# Values estimated by a neural network for materials that may not exist

| compound | space group | method | vibrational energy at 0 K [meV/atom] |
|---|---|---|---|
| C5H4ClNO2 | P21/c | ML-r²SCAN | 189 |